Estimated by a model fitted to DFT

* monoclinic ZrO2 [P21/c], Se at an O site next to an Y_Zr substitution: ML-estimated HSE06 charge-neutral pair binding energy 1.4 eV
* bixbyite In2O3 [Ia-3], yttrium atom occupying an indium site beside a cadmium atom occupying an indium site: surrogate HSE06 energy lowering upon pairing, Cd_In(+1) + Y_In(0) → Cd_In–Y_In(+1) 0.09 eV
* alpha-quartz SiO2 [P3221], nearest-neighbour pair of Sb on the Si sublattice and a single Sb atom replacing Si: ML-HSE06 binding energy (positive if they attract) (between neutral defects) 2 eV
* zinc-blende InP, Al in place of one In atom paired with As substituting for P: surrogate HSE06 binding energy for Al_In(0) + As_P(0) → Al_In–As_P(0) -0.01 eV